Estimates, from a fitted model

Columns: ML-estimated a-axis lattice constant [Å]; ML-estimated volume per atom [Å³]; ML-estimated melting point [K]; ML-estimated highest phonon frequency [cm⁻¹]
Cs0.4K1.6NaLaF6 (Fm-3m, #225): 9.45 17.77 1100 468
Mo0.06P0.94PdRu2 (P6_3/mmc, #194): 6.49 13.60 1700 383
RbLiSe (P4/nmm, #129): 4.612 26.6 1100 347
DyFe1.12Mn0.88 (Fd-3m, #227): 7.49 17.51 1300 262
MgZnCr2 (Fm-3m, #225): 6.259 15.30 1300 301
Cs2Sr2W3O12 (P2_13, #198): 10.03 18.17 1300 985
SrAlSiF (P3m1, #156): 4.082 19.87 1400 443
NaBiF4 (I4_1/a, #88): 5.452 14.49 920 410
ErRh2Sn2 (I4/mmm, #139): 4.328 19.64 1800 244
Ta5Al2Pb (I4/mcm, #140): 8.35 17.75 2100 387
Al0.02Ga0.98N (F-43m, #216): 4.624 11.47 2200 667
BrHgO (P4/nmm, #129): 5.201 22.1 600 595
Co0.06Zr0.94B2 (P6/mmm): 3.295 10.09 3300 805
DyCaSb (P-62m, #189): 6.130 28.9 2000 189
TaRuGe (F-43m, #216): 6.46 15.35 1900 286
SrGaFeCuO5 (P4/mmm, #123): 3.995 11.79 1600 718
CeH3C2.99La0.01O6 (R3m, #160): 10.14 10.54 770 2929
KGdTiS4 (P-42_1m, #113): 7.88 25.0 1300 439
In0.5228Sn0.0162Nb3Te4 (P6_3/m, #176): 10.66 24.8 1600 269
Fe0.736Mn0.184Cr2S4 (Fd-3m, #227): 10.39 17.91 1600 388
AlSi (Pm-3m): 3.900 16.96 850 311
Ba2S6ScTa (Fm-3m): 9.76 23.8 1900 440
Lu6Sb0.6Bi1.4W (P-62m, #189): 8.76 26.1 1900 181
Ru0.99Co0.01Ge (P2_13, #198): 5.057 14.10 1800 305